Calculated results with some random noise added

* ferroelectric orthorhombic HfO2, Si on Hf's site next to Y on Hf's site: approximate HSE06 ε(-1/-3) − E_V 5.34 eV
* theta-Al2O3, Al monovacancy in the first coordination shell of a single Mg atom replacing Al: approximate HSE06 (remark: Mg_Al–v_Al can rearrange into a lower defect) -1/-2 level relative to the VBM 1.02 eV
* β-Ga2O3, first-neighbour pair formed by Li substituting for Ga and a single C atom replacing O: approximate HSE06 (remark: C_O–Li_Ga(-1) has rearranged away from the named sites) (+2/-1) level measured from the valence band maximum 3.73 eV
* 4H-SiC (P63mc), S substituting for C and a single O atom replacing C on neighbouring sites: approximate HSE06 transition level above valence band (+2/+1) 2.82 eV
* HfZrO4 (Pc), N on O's site, an ordered alloy: approximate HSE06 +1/-1 charge-state transition energy above the VBM 1.82 eV
* β-Si3N4 (P63/m), Ge_Si-P_Si pair: approximate HSE06 (remark: Ge_Si–P_Si(-3) has rearranged away from the named sites; some electrons of Ge_Si–P_Si(-3) may be the host's own; Ge_Si–P_Si(-5) has rearranged away from the named sites; some electrons of Ge_Si–P_Si(-5) may be the host's own; Ge_Si–P_Si(-5) may not be converged) transition level above valence band (-3/-5) 5.68 eV
* α-quartz SiO2, C_Si-O_i pair: approximate HSE06 +1/0 thermodynamic level (from VBM) 1.97 eV
* zinc-blende GaP, extra, interstitial hydrogen atom beside the phosphorus vacancy: approximate HSE06 (remark: v_P–H_i can rearrange into a lower defect) +2/0 ionization level above the VBM 1.57 eV
* wurtzite AlN, first-neighbour pair formed by the N_i defect and a single N interstitial: approximate HSE06 ε(+1/0) above the valence band maximum 2.65 eV
* c-In2O3, complex of F substituting for O and a missing O atom: approximate HSE06 energy of the +2/+1 transition above the valence band top 2.23 eV
* zinc-blende GaAs, O_As substitutional defect and a vacant As site side by side: approximate HSE06 (remark: the host may rearrange around O_As–v_As(+2); the host may rearrange around O_As–v_As(0); O_As–v_As can rearrange into a lower defect) ε(+2/0) − E_V 0.37 eV
* diamond, N substituting for C next to a single As atom replacing C: approximate HSE06 +2/+1 thermodynamic level (from VBM) 2.27 eV